At the ML-r²SCAN and HSE06 level, FeEr2S4 [P63] shows an electronic part of the relative permittivity (ε_el) of 6.58. According to ML-r²SCAN+rVV10 with HSE06 band edges, N at the S position in InAsS₄ [I4̄, tetragonal] (remark: further charges may be stable) has an acceptor ionization energy (1-/0) of 1.26 eV. At the ML-HSE06 hybrid DFT level, K₂ZrAs₂ [Ibam, orthorhombic] shows a predicted electronic band gap of 1.27 eV. At the ML-r²SCAN with HSE06 band edges level, Al at the Ti position in Ni₆TiO₈ [Fm3̄m, cubic] (remark: further charges may be stable) shows an acceptor ionization energy (1-/0) of 0.76 eV.